Estimated by a model fitted to DFT

Calculations on the strontium pyrotantalate (010)/calcium zirconate (001) interface with surrogate r2SCAN+rVV10 yield a work of separation of 1.1 J/m².